These calculated values have been blurred a little, so none is exact

With approximate HSE06, we obtain for C replacing an Al atom paired with a Ge_Al substitution in alpha-Al2O3 (R-3c) a transition level above valence band (+2/+1) of 4.55 eV.

With approximate HSE06, we obtain for a complex of a vacancy on the zinc site and a vacant zinc site in zinc-blende ZnSe (F-43m) (remark: v_Zn–v_Zn can rearrange into a lower defect) a transition level above valence band (-3/-4) of 2.1 eV.

With approximate HSE06, we obtain for a nearest-neighbor pair of Si in place of one Sc atom and F on the O site in cubic Sc2O3 a +2/0 thermodynamic level (from VBM) of 4.35 eV.

With approximate HSE06, we obtain for the Zr_Hf-V_Hf complex in polar orthorhombic HfO2 (remark: Zr_Hf–v_Hf(0) has rearranged away from the named sites; the host may rearrange around Zr_Hf–v_Hf(0); the host may rearrange around Zr_Hf–v_Hf(-1); Zr_Hf–v_Hf can rearrange into a lower defect) a ε(0/-1) − E_V of 1.95 eV.

Calculations on the H_i-H_i pair in hexagonal La2O3 with approximate HSE06 yield a transition level above valence band (0/-2) of 3.96 eV.

With approximate HSE06, we obtain for the nearest-neighbour configuration of F occupying one C site and one B atom in place of a host Si atom in 4H-SiC a ε(+2/0) referenced to the valence band edge of 1.62 eV.

Calculations on the nearest-neighbour configuration of Si on the Hf sublattice and the Si-on-Hf substitution in Hf0.5Zr0.5O2 in hafnia's polar orthorhombic form, with Hf and Zr in alternate (001) planes with approximate HSE06 (remark: some electrons of Si_Hf–Si_Hf(-2) may be the host's own) yield a transition level above valence band (0/-2) of 4.34 eV.

With approximate HSE06, we obtain for Sc substituting for Al paired with the Al monovacancy at nearest-neighbour distance in wurtzite AlN (P63mc) (remark: Sc_Al–v_Al can rearrange into a lower defect) a thermodynamic charge transition level (-2/-3) from the valence band of 2.67 eV.

Calculations on fluorine in place of one oxygen atom next to a vacancy on the oxygen site in cubic Y2O3 (Ia-3) with approximate HSE06 (remark: F_O–v_O(-1) has rearranged away from the named sites) yield a 0/-1 thermodynamic level (from VBM) of 5.31 eV.

Calculations on Si on N's site in β-Si3N4 with approximate HSE06 yield a +1/-1 charge-state transition energy above the VBM of 3.14 eV.

Calculations on a complex of the Ca_Zr substitutional defect and one Ti atom in place of a host Zr atom at nearest-neighbour separation in monoclinic ZrO2 (P21/c) with approximate HSE06 (remark: the host may rearrange around Ca_Zr–Ti_Zr(+1); a lower state of Ca_Zr–Ti_Zr(+1) may be missing; the host may rearrange around Ca_Zr–Ti_Zr(0)) yield a thermodynamic charge transition level (+1/0) from the valence band of 0.5 eV.

Calculations on substitutional Ca on the Ga site next to a single N atom replacing O in β-Ga2O3 with approximate HSE06 yield an energy of the -1/-2 transition above the valence band top of 2.89 eV.